Machine-learning estimates for materials that may not exist (not simulated directly)

We ran ML-r²SCAN on IrMoB in No. 186 and found that its longitudinal speed of sound is 6.11 km/s.
When Sn₅Co₄ in No. 116 is calculated with ML-r²SCAN, the longitudinal speed of sound is 4.68 km/s.
When Zr₂Au₂NiMnTi₂ in No. 115 is calculated with ML-r²SCAN, the longitudinal speed of sound is 4.34 km/s.
When Ni₁₉Ca₅P₁₂ in No. 189 is calculated with ML-r²SCAN, the longitudinal speed of sound is 6.34 km/s.
When TaCaN₃ in No. 36 is calculated with ML-r²SCAN, the longitudinal speed of sound is 5.60 km/s.
We ran ML-r²SCAN on AlCuAg in No. 63 and found that its longitudinal speed of sound is 4.83 km/s.
When InV₅Y₂Ge₃ in No. 186 is calculated with ML-r²SCAN, the longitudinal speed of sound is 5.31 km/s.
We ran ML-r²SCAN on SrGePdSb₂ in No. 119 and found that its longitudinal speed of sound is 3.38 km/s.
We ran ML-r²SCAN on AuAg₉Ti₂Na₅NO₁₄ in No. 1 and found that its longitudinal speed of sound is 3.94 km/s.
When RhPd6Ga in P4/mmm is calculated with ML-r²SCAN, the longitudinal speed of sound is 4.73 km/s.
When AlNaBr₄ in No. 62 is calculated with ML-r2SCAN+rVV10, the longitudinal speed of sound is 2.49 km/s.
We ran ML-r²SCAN on NASICON-type AgTi₂P₃O₁₂ and found that its longitudinal speed of sound is 7.73 km/s.
When HfY2NiRu2Ga3 in Amm2 is calculated with ML-r²SCAN, the longitudinal speed of sound is 4.60 km/s.
We ran ML-r²SCAN on Sn₄IrPt₃Ca₂ in No. 115 and found that its longitudinal speed of sound is 3.72 km/s.
When Fe₂Ba₂OTe₂F₂ in No. 139 is calculated with ML-r²SCAN, the longitudinal speed of sound is 4.16 km/s.
We ran ML-r²SCAN on Ni₈MgY₃ in No. 160 and found that its longitudinal speed of sound is 5.24 km/s.
When Mg3CuZn3Ge2 in P-62m is calculated with ML-r²SCAN, the longitudinal speed of sound is 4.93 km/s.
When Bi₃PdBa₂ in No. 25 is calculated with ML-r2SCAN+rVV10, the longitudinal speed of sound is 2.60 km/s.
When Ga₅CuCa₆ in No. 65 is calculated with ML-r²SCAN, the longitudinal speed of sound is 4.45 km/s.
When PbIr₂In₇ in No. 19 is calculated with ML-r²SCAN, the longitudinal speed of sound is 3.51 km/s.
We ran ML-r²SCAN on AlCaCrNb in No. 216 and found that its longitudinal speed of sound is 5.63 km/s.
We ran ML-r2SCAN+rVV10 on Sm₃ScTe₄ in No. 65 and found that its longitudinal speed of sound is 3.81 km/s.
We ran ML-r²SCAN on PtCuMg₆Y in No. 1 and found that its longitudinal speed of sound is 4.53 km/s.
We ran ML-r²SCAN on PdLa₂Ge₃ in No. 123 and found that its longitudinal speed of sound is 4.37 km/s.
When SrGe2F11 in Ima2 is calculated with ML-r²SCAN, the longitudinal speed of sound is 4.25 km/s.
We ran ML-r²SCAN on Y9Si6Ni10Pt8 in P-1 and found that its longitudinal speed of sound is 4.87 km/s.
When Sn₈Rh in No. 139 is calculated with ML-r²SCAN, the longitudinal speed of sound is 3.22 km/s.
We ran ML-r²SCAN on Ru₂PdSr₆O₁₂Cl₂ in No. 164 and found that its longitudinal speed of sound is 4.66 km/s.
When ScFeGeP2 in I-4m2 is calculated with ML-r²SCAN, the longitudinal speed of sound is 6.26 km/s.
When Nb14InSn in P4/mmm is calculated with ML-r²SCAN, the longitudinal speed of sound is 5.12 km/s.
We ran ML-r²SCAN on TiGeP₂Pt₂Au₃ in No. 156 and found that its longitudinal speed of sound is 3.83 km/s.
When Ga₃CaBa₃ in No. 194 is calculated with ML-r²SCAN, the longitudinal speed of sound is 3.01 km/s.